Ti6Nb17WO36 (space group P1) by ML-r²SCAN+U and HSE06 -> static εr 17.3
Nb8O (space group I4/mmm), (112) surface by ML-r2SCAN -> WF 3.77 eV
Cr2SnGe4O13 (space group R-3m) by ML-r²SCAN+U -> me* 0.92 mₑ
Fe2Ti2O7 (space group P-1), (100) surface by ML-r2SCAN -> specific surface energy 0.90 J/m2